formula	symmetry	case	functional	median mean free path of heat-carrying phonons [nm]
monoclinic ordered MgGeAs1.5P0.5	C2	T = 300 K	ML-r2SCAN	177
cubic SnBa6O8	Fm-3m	T = 300 K	ML-r2SCAN	15.1
monoclinic Sb2O5	Cm	T = 300 K	ML-r2SCAN	47
BaSmO2I	Cmcm	at 300 K	ML-r2SCAN	12.6
cubic ordered In0.125Al0.875As	F-43m	T = 300 K	ML-r2SCAN	268
triclinic Ga2ZnSe3S	P1	T = 300 K	ML-r2SCAN	128
orthorhombic HfSiTe4	Cmc2_1	T = 300 K	ML-r2SCAN+rVV10	51
rhombohedral CoFeMg2O6	R3	T = 300 K	ML-r2SCAN+U	48
monoclinic Sr6Te3O2S	C2/m	T = 300 K	ML-r2SCAN+rVV10	21.9
tetragonal Mg2CuBS4	I-4	T = 300 K	ML-r2SCAN	97
TaOF3	Aem2	at 300 K	ML-r2SCAN+rVV10	8.7
rhombohedral NaHf2P3O12	R-3c	T = 300 K	ML-r2SCAN	10.3
NaGe3P3	Pmc21	at 300 K	ML-r2SCAN+rVV10	25.7
triclinic Rb4AsAu3BrF21	P-1	T = 300 K	ML-r2SCAN	4.4
rhombohedral Sn4InCa2Li5Te10	R3m	T = 300 K	ML-r2SCAN	8.0
monoclinic NpCrBa4O8	C2/m	T = 300 K	ML-r2SCAN+U	34.6
pyrochlore Sn2Tm2O7	-	T = 300 K	ML-r2SCAN	30.9
monoclinic ZnCaSrRaSb2O	Cm	T = 300 K	ML-r2SCAN+rVV10	25.9
orthorhombic ZnK2S2	Ibam	T = 300 K	ML-r2SCAN	15.2
tetragonal CaSeO4	I4_1/amd	T = 300 K	ML-r2SCAN	18.1
orthorhombic Mg3GeO	Pnma	T = 300 K	ML-r2SCAN	7.5
monoclinic Ba2Ge3O8	P2_1/c	T = 300 K	ML-r2SCAN	10.1
orthorhombic Y2OS2	Cmc2_1	T = 300 K	ML-r2SCAN	21.7